Surrogate-model predictions

## Pd-Pt-Al compound Pd2PtAl2 (P-3c1)
ML-DFT (r2SCAN) results
interband imaginary permittivity ε″ at 3 eV: 8.5

## indium chromium sulfide InCr3S5 (C2/m)
ML-DFT (r2SCAN) results
ω_max: 389 1/cm

## gold chromium tin telluride AuCrSnTe5 (P6_3/mmc)
ML-DFT (r2SCAN) results
reflectivity (633 nm): 50.2 %

## lithium mercury chloride LiHgCl3 (Cmcm)
ML-hybrid DFT (HSE06) results
predicted direct gap E_g^dir: 3.63 eV

## lanthanum titanium silicide La2Ti3Si (R-3m)
ML-DFT (r2SCAN) results
root-mean-square Fermi velocity: 2.45 ×10⁵ m/s

## AgCd2InSe4 (I-42m), Cd on Ag's site, in the growth that favours it most
ML-r2SCAN+rVV10 with HSE06 band edges results
remark: further charges may be stable
defect formation energy of the 0 charge state for E_F at the valence band edge: 0.47 eV

## lithium niobium selenide Li3NbSe4 (Pmn2_1)
ML-r2SCAN+rVV10 results
net magnetization: 0.000 μB per atom

## yttrium magnesium nitride Y5Mg3N (I4/mcm)
ML-DFT (r2SCAN) results
density: 3.75 g/cc

## bismuth gold selenide BiAuSe3 (R3m)
ML-r2SCAN+rVV10 and r2SCAN results
highest longitudinal piezoelectric coefficient g: 179 mV m/N

## barium tantalum indium oxide Ba12Ta5InO26 (P1)
ML-DFT (r2SCAN) results
hole density-of-states effective mass: 9.4 mₑ

## Ti3Mn8Ni4Pt3 (C2/m)
ML-DFT (r2SCAN) results
imaginary part of the dielectric function at 633 nm: 26.4

## titanium manganese ruthenium phosphide TiMn3RuP4 (C2/m)
ML-r2SCAN+rVV10 results
energy change from FM to the most stable non-FM ordering: -38 meV per magnetic atom

## Sr-Cd-In compound Sr8Cd7In28 (C2/c)
ML-DFT (r2SCAN) results
interband imaginary permittivity ε″ at 1 eV: 52.5

## DySb2O4Br (P4/mmm)
ML-DFT (r2SCAN) results
ΔE_f with SOC: -2.13 eV/atom

## strontium palladium aluminum silicide Sr2Pd3AlSi4 (P-4m2)
ML-DFT (r2SCAN) results
transverse speed of sound: 2.84 km/s

## Ca-Zn compound Ca4Zn (I4/mmm)
ML-DFT (r2SCAN) results
remark: probably metallic, and in good metals electrons carry most of the heat
minimum phonon thermal conductivity: 0.481 W m⁻¹ K⁻¹

## Hf4Ti4AlSi2Ge (P4/mcc)
ML-DFT (r2SCAN) results
elastic constant C66: 103.3 GPa

## KBr(100) with a Rb2S5(001) overlayer
ML-r2SCAN+rVV10 with HSE06 band edges results
electron barrier from KBr into Rb2S5: -1.31 eV

## manganese molybdenum oxide MnMoO4 (C2/c)
ML-DFT (r2SCAN) results
minimum phonon thermal conductivity: 1.12 W m⁻¹ K⁻¹

## HPO3 (P-62m)
ML-r2SCAN+rVV10 results
spacing of the two lowest CBs: 1.42 eV

## BaNi4P12 (P3m1)
ML-DFT (r2SCAN) results
μ_0M_s: 0.023 T

## La4Ga8Ni7Sb2Ir2Pd2 (R3m)
ML-DFT (r2SCAN) results
Pugh ratio (K/G): 2.64

## strontium hafnium oxide Sr3HfO5 (Pnma)
ML-r2SCAN shifted to the HSE06 gap results
photon energy hν at the 1 per micron onset of direct absorption: 5.26 eV

## Lu2GeSe4 (Fd-3m), Lu-on-Ge antisite defect (LuGe), growth conditions giving the lowest defect formation energy
ML-r2SCAN+rVV10 with HSE06 band edges results
remark: further charges may be stable
defect formation energy of the +1 charge state for E_F at the valence band edge: 0.33 eV

## Sr-Ag-Al compound Sr6AgAl (I4/mmm)
ML-DFT (r2SCAN) results
CIELAB lightness: 82.4

## gallium protactinium oxide GaPaO4 (P2/c), substitutional Fe on the Ga site (FeGa)
ML-DD-RSH-CAM results
remark: further charges may be stable
E_CBM - E(-1/0): 1.84 eV

## MgCdGe2As4 (I-4)
ML-DFT (r2SCAN) results
wavenumber of the most intense infrared band: 292 1/cm

## lanthanum nickel titanium carbide La2NiTiC (P4/mmm)
ML-DFT (r2SCAN) results
elastic constant C44: 21.8 GPa

## lithium nickel silver sulfide LiNi10AgS2 (P4/mmm)
ML-DFT (r2SCAN) results
reflectivity (450 nm): 54.5 %

## LiSbN2 (Pna2_1)
ML-r2SCAN shifted to the HSE06 gap results
photon energy hν at the 1 per micron onset of direct absorption: 2.72 eV

## MoW glass (atomic ratio Mo:W = 54:46)
ML-DFT (r2SCAN) results
remark: a learned potential made the glass
avg. bond length: 2.891 Å

## Tm2Ag2TeS3 (P-42_1m), temp. 300 K
ML-r2SCAN+rVV10 results
frequency at which the normalised accumulated lattice thermal conductivity reaches 90%: 134 1/cm